# Estimates from a network trained on simulations for possibly hypothetical materials (not simulated directly)

Sn at the O position (SnO) in ordered Ga₁.₅Al₀.₅O₃ [R3̄] was studied in ML-HSE06 (remark: further charges may be stable), where its (+1/0) charge transition level above the VBM equals 3.83 eV. Si at the Ga position (SiGa) in Ga₂TeS₂ [Cc] was studied in ML-HSE06 (remark: further charges may be stable), where its (+1/0) charge transition level above the VBM equals 2.05 eV.